Estimated by a model fitted to DFT

At the ML-estimated r2SCAN+rVV10 level, ZnSiO3(110) on an AlAs(110) substrate shows a work of separation (WoS) of 1.12 J/m^2.